Machine-learning estimates for materials that may not exist

TaSb3O8 [Pc] / ML-r2SCAN meta-GGA / effective mass of electrons 0.91 mₑ
MgO₄PPtRbSe [P-1, No. 2] / ML-r2SCAN meta-GGA / effective mass of electrons 1.59 mₑ
MgSb₂Sn [Pna2₁, No. 33] / ML-r2SCAN+rVV10 / effective mass of electrons 0.176 mₑ
CdO₆Ra₂W [Fm-3m, No. 225] / ML-r2SCAN+U / effective mass of electrons 2.09 mₑ